Estimates, from a fitted model

For each compound: ML-estimated room-temperature thermal conductivity [W m⁻¹ K⁻¹]; ML-estimated bulk modulus [GPa]; ML-estimated Young's modulus [GPa]
BaLu2O4: 2.51 130 170
Rb2LaYF8: 2.01 54 63
Zn7Si2As2Sn2P8: 4.04 75 111
Mg2Ge0.68Si0.32: 3.86 54 106
Mn3Si2S6: 2.93 43 61
BaLaCo2SeO4: 2.21 90 119
Sc1.1Yb0.9Si2O7: 5.0 160 201
CuCo0.18Sn1.82S4 (Fd-3m): 1.34 70 72